Surrogate-model predictions

Rh(111) bonded to ReB2(11−20) (rhenium diboride type) was studied in estimated r2SCAN+rVV10 (remark: this method has passed no lab check, and failed one on pairs that react), where its ideal work of separation (W_sep) equals 5.2 J/m^2. Within estimated r2SCAN+rVV10, P-62m TaN(11-20) on top of I4_1/amd Mo2N(001) is found to have a separation work of 3.8 J/m^2.